# Machine-learning estimates for possibly hypothetical materials (not simulated directly)

* Cu3GaS8 (R-3, No. 148): ML-r2SCAN average interband contribution to Im(ε) in the 800–2500 nm range 9.8
* MgZn6Al2 (Immm, No. 71): ML-r2SCAN DOS at the Fermi level 0.287 per eV per atom
* NaSnClF2 (P21/m, No. 11): ML-r2SCAN shifted to the HSE06 gap direct contribution to the absorption coefficient at 589 nm 0.0 per μm
* Ca2HfO4 (P4122, No. 91): ML-r2SCAN+U and HSE06 IR intensity of the most intense mode 1151 km/mol
* NaCuAlF6 (Pnma, No. 62): ML-r2SCAN and HSE06 IR intensity of the most intense mode 392 km/mol
* Al2CoAg6 (P4/mmm, No. 123): ML-r2SCAN worst-axis resistivity scaling figure of merit ρ_0 × λ 18.8 ×10⁻¹⁶ Ω m²
* ScZrPt (P4mm, No. 99): ML-r2SCAN lowest-energy plasmon 12.7 eV
* Ca2NdNbO6 (R3, No. 146), Ti at the Nb position, under the most favorable growth conditions for the defect: ML-r2SCAN with HSE06 band edges (remark: further charges may be stable) defect formation energy ΔH_D,q (q = 0, E_F = E_V) 1.14 eV